These calculated values have been blurred a little, so none is exact.

Property: E_c(GeH) - E_c(MoSSe); system: 1L-GeH/1L-MoSSe; approximate r²SCAN+rVV10 with HSE06 band edges value: about 0.46 eV.
Entry for P-6m2 TaN(11-20) on Cmcm Ca3VN3(010) (remark: this method failed a lab check: a barrier's change between two metals on one substrate): approximate r²SCAN+rVV10 with HSE06 band edges electron injection barrier = -0.33 eV.
The highest transition state energy for dopant hopping that approximate HSE assigns to the carbon–vacancy pair moving on the oxygen sublattice in tetragonal SrTiO3 (q=0) is about 1.94 eV.
With the approximate r²SCAN functional, the (+1/0) defect level above the top of the valence band for Sc on Al's site next to Ti on Al's site in wurtzite AlN (P63mc) works out to about 3.43 eV.
The E_bind (positive means attraction) for neutral defects obtained with approximate HSE for the fluorine-nitrogen pair (F_O–N_O) in anatase (TiO2) is about 2.36 eV.
